Estimates, from a fitted model

# ML-estimated refractive index n; ML-estimated tensile modulus [GPa]; ML-estimated forbidden gap [eV]; ML-estimated melting point [kelvin]
BaCO2.1S0.9: 1.8, 38.0, 4.40, 1044
InLuTe$_3$: 3.2, 35.6, 0.99, 1218
Pb$_2$KNO$_6$: 2.0, 47.9, 2.94, 846
HfBaGe$_3$O$_9$: 1.7, 117, 5.16, 1845
Ca$_2$Li$_2$S$_3$O$_{12}$: 1.6, 64, 8.00, 1073
Ho$_6$Ca$_2$Se$_2$S$_3$O$_{12}$: 2.1, 119, 2.96, 1735
ZrS$_2$O$_{12}$Na$_8$: 1.5, 66, 5.14, 1202
Pb$_2$Rb$_2$S$_3$O$_{12}$: 1.7, 46.2, 4.89, 1032